| compound | symmetry | method | result |
|---|---|---|---|
| Sr2SnO4 | Pbam | ML-r2SCAN shifted to the HSE06 gap | refractive index at long wavelengths 1.9 |
| Mg$_{3}$Zn$_{8}$Sn | No. 156 | ML-r2SCAN | elastic constant (C33) 107 GPa |
| Ta$_{2}$In$_{2}$Pt$_{2}$O$_{11}$ | No. 88 | ML-r2SCAN | highest polar longitudinal frequency 794 cm-1 |
| Rh$_{4}$Fe$_{7}$Zn | No. 2 | ML-r2SCAN | states at Fermi level with spin-orbit coupling 0.50 per eV per atom |
| Ba$_{2}$BiTaO$_{6}$ | No. 148 | ML-HSE06 | reflectance below the gap 0.14 |
| RhAl$_{4}$Ge | No. 141 | ML-r2SCAN | bulk over shear modulus 2.0 |
| K$_{6}$Sr$_{4}$Zn$_{3}$Sn$_{2}$P$_{5}$ | No. 12 | ML-r2SCAN+rVV10 | vibrational free energy (200 K) -6 meV/atom |
| MnV$_{2}$O$_{6}$ | No. 58 | ML-HSE06, on the structure from r2SCAN, of the electrons alone, at long wavelengths | refractive index 2.6 |